Estimates, from a fitted model

CaGaHoO4 has an ML-estimated static relative permittivity of approximately 16.0.
A: KDyH2Sc2SeO9 has an ML-estimated static dielectric constant of 11.8.